Learned estimates of DFT results for materials that may not exist (not calculations)

an ML model of the study of adsorption in HSE06+D4 (starting from r²SCAN+rVV10's structures) run on Fe₄As₃(201̄) surface (C2/m) finished: O* adsorption energy ΔE_ads (hybrid DFT, HSE06+D4) = 0.7 eV
ML-RPBE run on Li3InTe3 (Cmc21), (110) surface finished: RPBE adsorption energy of H = 1.1 eV
ML-RPBE run on NpNi₂As₂(103) surface (I4/mmm) finished: RPBE adsorption energy of H = 0.3 eV
ML-RPBE run on LaEuCoH₆(211) surface (F4̄3m) finished: RPBE adsorption energy of H = -0.4 eV
ML-r2SCAN run on Co4C3 (C2/c), (001) surface finished: meta-GGA (r2SCAN) adsorption energy for *F = -0.7 eV
an ML model of the study of adsorption in HSE06+D4 (starting from r²SCAN's structures) run on C₁₆H₁₄Cu₂I₂N₄S₂(101̄) surface (P2₁/c) finished: O* adsorption energy ΔE_ads (hybrid DFT, HSE06+D4) = 1.9 eV
ML-RPBE run on ScTiPd10S2 (P4/mmm), (001) surface finished: RPBE adsorption energy of H = -0.2 eV
an ML model of the study of adsorption in HSE06+D4 (starting from r²SCAN's structures) run on LiPd₂ScTe₂(102) surface (I4̄2d) finished: N* adsorption energy ΔE_ads (hybrid DFT, HSE06+D4) = 0.8 eV
ML-RPBE run on BaAlSbTe (R3m), (11-20) surface finished: RPBE adsorption energy of H = 0.3 eV
ML-r2SCAN run on Gd₃Sn(110) surface (Pm3̄m) finished: meta-GGA (r2SCAN) adsorption energy for *H = -1.0 eV
ML-RPBE run on Pr2UN3 (C2/m), (001) surface finished: RPBE adsorption energy of O = -2.0 eV
ML-r2SCAN run on Sc₄MgC₂Sb(101̄0) surface (P6̄m2) finished: meta-GGA (r2SCAN) adsorption energy for *F = -3.0 eV
an ML model of the study of adsorption in HSE06+D4 (starting from r²SCAN's structures) run on Tm₆Cr₈In₇Ge₁₁(101̄4) surface (R3m) finished: adsorption energy E_ads of CO calculated using HSE06 with the D4 dispersion correction = -1.8 eV
ML-RPBE run on Pd2GeAs (Pmc21), (110) surface finished: RPBE adsorption energy of N = 1.4 eV
ML-RPBE run on FeBiSb(111) surface (P2₁/c) finished: RPBE adsorption energy of H = 0.1 eV
ML-r2SCAN run on Pm₄TaVB₁₂(311) surface (P4̄3m) finished: r²SCAN adsorption energy of NH₃ = -1.4 eV
ML-r2SCAN run on WSnRe(111) surface (F4̄3m) finished: r²SCAN adsorption energy of H₂O = -0.7 eV
ML-RPBE run on Ta3VS6 (P6322), (10-10) surface finished: RPBE adsorption energy of C = 2.4 eV
ML-BEEF-vdW, on RPBE's structures run on Pt₂PdSi₄(101̄1) surface (R3̄m) finished: ΔE_CO* (BEEF-vdW) = -0.6 eV
ML-r2SCAN run on TiNi₄Ge(100) surface (C2/m) finished: meta-GGA (r2SCAN) adsorption energy for *S = -2.7 eV
ML-RPBE run on Ni3Zn2Ge (P-3m1), (01-12) surface finished: RPBE adsorption energy of N = 0.6 eV
ML-RPBE run on Pd₆Au₂Bi(131̄) surface (C2/m) finished: RPBE adsorption energy of H = -0.4 eV
ML-RPBE run on InPd2Te4 (C2/m), (100) surface finished: RPBE adsorption energy of N = 2.2 eV
an ML model of the study of adsorption in HSE06+D4 (starting from r²SCAN's structures) run on Al₅Pd₃(0001) surface (P3m1) finished: adsorption energy E_ads of OH calculated using HSE06 with the D4 dispersion correction = -1.5 eV
an ML model of the study of adsorption in HSE06 (starting from r²SCAN's structures) run on YCr₄(210) surface (Pnma) finished: hybrid-DFT (HSE06) adsorption energy for *O = -2.7 eV
an ML model of the study of adsorption in HSE06 (starting from r²SCAN's structures) run on Mg₆CBi₂(011̄2) surface (Fm3̄m) finished: adsorption energy E_ads of OH calculated with the HSE06 hybrid functional = -1.9 eV
ML-BEEF-vdW, on RPBE's structures run on Pd₃Te₂(101̄1) surface (R32) finished: ΔE_ads of H* (DFT, BEEF-vdW) = 0.3 eV
an ML model of the study of adsorption in HSE06+D4 (starting from r²SCAN's structures) run on RuIrTe6 (P-1), (011) surface finished: O* adsorption energy ΔE_ads (hybrid DFT, HSE06+D4) = 1.7 eV
an ML model of the study of adsorption in HSE06+D4 (starting from r²SCAN's structures) run on Nb2N (R-3m), (0001) surface finished: O* adsorption energy ΔE_ads (hybrid DFT, HSE06+D4) = -2.7 eV
ML-r2SCAN run on Ti3Zn3N (Fd-3m), (111) surface finished: meta-GGA (r2SCAN) adsorption energy for *Cl = -3.2 eV
ML-r2SCAN run on Ni2PdGa (P4/mmm), (001) surface finished: r²SCAN adsorption energy of CH₃ = 0.5 eV
ML-r2SCAN run on Be₇Sn₃Ge₆As₁₆(102) surface (I4̄) finished: meta-GGA (r2SCAN) adsorption energy for *F = -1.4 eV